These calculated values have been blurred a little, so none is exact

At the approximate HSE06 level, a pair made of the lanthanum vacancy and a fluorine substitutional on oxygen in hexagonal lanthana (remark: F_O–v_La can rearrange into a lower defect; a level of F_O(0) may be missing) shows a binding energy (positive if they attract) (F_O(0) + v_La(-3) → F_O–v_La(-3)) of 0.93 eV.

According to approximate HSE06, a pair made of a magnesium substitutional on aluminum and a gallium substitutional on aluminum in theta-aluminum oxide has a binding energy (positive if they attract) (Ga_Al(0) + Mg_Al(-1) → Ga_Al–Mg_Al(-1)) of 0.17 eV.

At the approximate HSE06 level, a pair made of a tin substitutional on gallium and an aluminum substitutional on gallium in β-gallium(III) oxide (C2/m) shows a binding energy (positive if they attract) (between neutral defects) of -0.39 eV.

At the approximate HSE06 level, a pair made of a selenium substitutional on phosphorus and a magnesium substitutional on indium in zinc blende indium(III) phosphide shows a binding energy (positive if they attract) (Fermi level at mid-gap) of 0.87 eV.

At the approximate HSE06 level, a pair made of the zirconium vacancy and a hafnium substitutional on zirconium in m-zirconium dioxide (remark: the host may rearrange around Hf_Zr–v_Zr(-1); Hf_Zr–v_Zr can rearrange into a lower defect; the host may rearrange around v_Zr(-1); v_Zr can rearrange into a lower defect) shows a binding energy (positive if they attract) (Hf_Zr(0) + v_Zr(-1) → Hf_Zr–v_Zr(-1)) of -0.34 eV.

At the approximate HSE06 level, a pair made of selenium on a lattice site and antimony on a lattice site in silicon-I shows a binding energy (positive if they attract) (Sb_Si(+1) + Se_Si(+1) → Sb_Si–Se_Si(+2)) of -0.11 eV.

According to approximate HSE06, a pair made of an yttrium substitutional on hafnium and a carbon substitutional on oxygen in ferroelectric orthorhombic hafnia (remark: the host may rearrange around C_O–Y_Hf(+3); the host may rearrange around C_O(+4)) has a binding energy (positive if they attract) (C_O(+4) + Y_Hf(-1) → C_O–Y_Hf(+3)) of 0.99 eV.

According to approximate HSE06, La on Zr's site next to a vacancy of O in ZrSiO4 (I41/amd) has a binding energy (positive if they attract) (La_Zr(-1) + v_O(0) → La_Zr–v_O(-1)) of 0.21 eV.

According to approximate HSE06, B on Si's site next to Y on Hf's site in HfSiO4 (I41/amd) has a binding energy (positive if they attract) (between neutral defects) of 1.5 eV.

At the approximate HSE06 level, a pair made of the molybdenum vacancy and a phosphorus substitutional on sulfur in 2H-molybdenum disulphide (P6₃/mmc) (remark: P_S–v_Mo can rearrange into a lower defect) shows a binding energy (positive if they attract) (P_S(-1) + v_Mo(-1) → P_S–v_Mo(-2)) of 0.43 eV.

According to approximate HSE06, a pair made of a fluorine substitutional on oxygen and a fluorine substitutional on oxygen in bixbyite yttria has a binding energy (positive if they attract) (between neutral defects) of 0.29 eV.

At the approximate HSE06 level, Mg on Si's site next to N on O's site in alpha-quartz SiO2 (P3221) (remark: Mg_Si–N_O can rearrange into a lower defect; the host may rearrange around Mg_Si(0)) shows a binding energy (positive if they attract) (Mg_Si(0) + N_O(0) → Mg_Si–N_O(0)) of 3.02 eV.

At the approximate HSE06 level, a vacancy of O next to interstitial H in InGaZnO4 (P2/m) (an ordered alloy) shows a binding energy (positive if they attract) (v_O(0) + H_i(+1) → v_O–H_i(+1)) of 1.27 eV.

At the approximate HSE06 level, a pair made of a titanium substitutional on hafnium and a fluorine substitutional on oxygen in monoclinic ordered Hf₀.₅Zr₀.₅O₂ (Pc) (chemically ordered alloy) shows a binding energy (positive if they attract) (F_O(+1) + Ti_Hf(+1) → F_O–Ti_Hf(+2)) of -0.19 eV.

At the approximate HSE06 level, Sn on In's site next to W on In's site in bixbyite In2O3 (Ia-3) shows a binding energy (positive if they attract) (Fermi level at the host's own trapped hole's level) of -1.07 eV.

According to approximate HSE06, a pair made of a fluorine substitutional on nitrogen and a calcium substitutional on gallium in wurtzite gallium(III) nitride (P6₃mc) has a binding energy (positive if they attract) (Ca_Ga(-1) + F_N(0) → Ca_Ga–F_N(-1)) of 1.45 eV.